Estimates for ideal, clean interfaces

ML-r2SCAN+rVV10 predicts that YSi (001) with a LaB6 (111) overlayer has a work of separation of 1.72 J/m². ML-r2SCAN+rVV10 predicts that BaSb2O6 (11-20) with a WS2 (0001) overlayer has a work of separation of 0.31 J/m². ML-r2SCAN+rVV10 gives Cu2SiSe3 (010) with a NbIr3 (110) overlayer (remark: this method failed a lab check: work of separation) a work of separation of 3.2 J/m². ML-r2SCAN+rVV10 predicts that MgPd (110) with a Nb2AlC (10-10) overlayer has a work of separation of 1.97 J/m². ML-r2SCAN+rVV10 gives cubic GaN (110) with a WP2 (111) overlayer (remark: this method failed a lab check: work of separation) a work of separation of 2.01 J/m². ML-r2SCAN+rVV10 predicts that Fm-3m ThSe(100) on Fm-3m Al(111) has a work of separation of 1.49 J/m². ML-r2SCAN+rVV10 gives Ba2CaWO6 (101) with a NbSe2 (0001) overlayer (remark: this method failed a lab check: work of separation) a work of separation of 0.65 J/m². ML-r2SCAN+rVV10 predicts that CaSc2O4 (001) with a K2UO4 (001) overlayer has a work of separation of 0.56 J/m².